In place of calculations or measurements, all entries below give a machine-learned model's estimate of what the named method would yield. Some random noise has been added.

Turning to In (101) bonded to δ-MoN-type MoN (0001) with 1.1e15 atoms/cm² of Cl in between (remark: not checked against measurements), the surrogate r²SCAN relaxed separation energy per unit area amounts to 0.77 J/m2.
Q: What is the surrogate r²SCAN relaxed separation energy per unit area for the Ir (001)/rutile-type IrO<sub>2</sub> (110) interface after the addition of B at 1 monolayer coverage (remark: not checked against measurements)? A: 2.6 J/m2.
Modelling Cr (110) on B-type pentoxide-type Ta<sub>2</sub>O<sub>5</sub> (111) with 9.0 atoms/nm² of O between them (remark: this method failed a lab check: a work of adhesion's change between two substrates) with surrogate r2SCAN+rVV10, one finds that the separation energy per unit area (after relaxation, impurity kept on the side that minimizes the energy) is 1.1 J/m2.
Note that the surrogate r2SCAN+rVV10 relaxed adhesion energy (work per area to split the interface, minimized over which surface keeps the impurity) for the Re (0001)/ζ-Fe2N-type Mo<sub>2</sub>C (111) interface with 8.2 atoms/nm² of Mg (remark: this method has passed no lab check, and failed one on pairs that react) is 3.04 J/m2.
Method: surrogate r2SCAN+rVV10; property: work of separation (relaxed, with the impurity staying on whichever surface gives the lower energy); structure: an overlayer of Ni (111) on rutile-type RuO<sub>2</sub> (100) with F at an areal density of 9.0 nm^-2 at the buried interface (remark: this method has passed no lab check, and failed one on pairs that react); value: 1.6 J/m2.
Method: surrogate r²SCAN; property: relaxed adhesion energy (work per area to split the interface, minimized over which surface keeps the impurity); structure: Mo (110) on ZrO<sub>2</sub> (210) (polar orthorhombic hafnia type) with an amount of Si equivalent to 3/4 ML where the two meet (remark: not checked against measurements); value: about 1.0 J/m2.
When Al (111) bonded to calcium hexaboride-type YB<sub>6</sub> (111) with an amount of S equivalent to 0.85 ML in between (remark: not checked against measurements) is treated with surrogate r²SCAN, the relaxed work of separation (cost per unit area of detaching the film, with the impurity on the more favourable face) is 1.4 J/m2.
For the relaxed work of separation (cost per unit area of detaching the film, with the impurity on the more favourable face) of a layer of Au (111) on a substrate of Co2Si-type Ni<sub>2</sub>Si (210) with a sheet density of 4.8e14 O atoms per cm² sandwiched between them (remark: not checked against measurements), surrogate r²SCAN yields 1.00 J/m2.
Note that the surrogate r²SCAN relaxed work of separation (cost per unit area of detaching the film, with the impurity on the more favourable face) for calcium hexaboride-type LaB<sub>6</sub> (111) covered first with B at an areal density of 11.4 nm^-2 and then with Ba (110) (remark: not checked against measurements) is 2.0 J/m2.
Using surrogate r2SCAN+rVV10, we find that the separation energy per unit area (after relaxation, impurity kept on the side that minimizes the energy) for the Ag (001)-on-rutile-type SnO<sub>2</sub> (110) interface carrying O at 4.7 atoms per nm² (remark: this method failed a lab check: a work of adhesion's change between two substrates) is 1.5 J/m2.
With the surrogate r²SCAN functional, the relaxed work of separation (impurity left on the energetically preferred surface) for NiAl (110) bonded to anti-CdI2-type Ta<sub>2</sub>C (01-12) with 5.9 atoms of Cr per square nanometre in between (remark: not checked against measurements) works out to 3.4 J/m2.
For reference, the surrogate r²SCAN work of separation (relaxed separated slabs minus the joined interface, per unit area, with the impurity on its preferred side) for Pt (111) deposited over 1.4e15 atoms/cm² of S on B-terminated rhenium diboride-type ReB<sub>2</sub> (0001) (remark: not checked against measurements) is 0.6 J/m2.
Method: surrogate r²SCAN; property: relaxed separation work; structure: W (110)/bixbyite-type Sc<sub>2</sub>O<sub>3</sub> (110) with N at a coverage of 0.33 ML between film and substrate (remark: not checked against measurements); value: 1.0 J/m2.
With surrogate r²SCAN, the work of separation (relaxed, with the impurity staying on whichever surface gives the lower energy) for the Fe (110)-on-Sn-terminated 211 MAX-type Zr<sub>2</sub>SnC (0001) interface carrying S at an areal density of 8.0 nm^-2 (remark: not checked against measurements) is 0.05 J/m2.
Result for the Ru (0001)/B-terminated aluminium diboride-type NbB<sub>2</sub> (0001) stack with a sheet density of 3.4e14 H atoms per cm² between the layers (remark: not checked against measurements), surrogate r²SCAN level, work of separation: about 3.4 J/m2.
